formula; space group; case; functional; remark; result
Ir; Fm-3m; dilute Ru solute; ML-DFT (r2SCAN); -; dissolution energy from the elemental solute -0.16 eV
Li2Mg3Co3Pd6O20; R3; -; ML-r2SCAN+U; without LO-TO splitting; highest-frequency Γ mode without LO–TO splitting 659 cm^-1
amorphous Zr83Si17; -; -; ML-DFT (r2SCAN); "a learned potential made the glass; the modulus is about 15% above a fully relaxed glass's"; elastic modulus 91 GPa
BaTi0.75Sn0.25O3/Na0.5K0.5TaO3 heterostructure, coherently strained to (001)-oriented AgNbO3; -; -; an ML model of a dielectric-dependent hybrid+SOC; this method failed a lab check; valence band discontinuity ΔEv (positive if higher in BaSn0.25Ti0.75O3) 0.20 eV
ErS on 4H-SiC(0001); -; -; ML-r2SCAN with HSE06 band edges; "this method failed a lab check; 4f levels left out"; n-type Schottky barrier 1.43 eV
ordered InSb0.5As0.5(001); No. 122; from the bulk band edges; ML-DFT (r2SCAN); -; E_vac − E_VBM 4.68 eV
amorphous Ge0.46Si0.18Te0.36; -; -; ML-r2SCAN+D3; a learned potential made the glass; ΔE_form 0.06 eV/atom
NaCa2Sb2Fe3O12; No. 142; -; ML-r2SCAN+U; -; compression modulus 130 GPa
Sr2Ga2O5; No. 2; -; ML-DFT (r2SCAN); -; me* 0.40 m_e
Os(0001)–BeAl2O4(101) (olivine structure) interface; -; -; ML-r2SCAN+rVV10 with HSE06 band edges; -; n-type Schottky barrier 4.80 eV
Zn0.625Mg0.375Se0.3125Te0.6875/Ga0.1875In0.8125As heterostructure, coherently strained to (001)-oriented InAs; -; -; ML-HSE06+SOC; this method failed a lab check; conduction band discontinuity ΔEc (positive if higher in In0.8125Ga0.1875As) -1.32 eV
PbZrSiO5(001); No. 15; -; ML-DFT (r2SCAN); -; E_vac − E_VBM 6.34 eV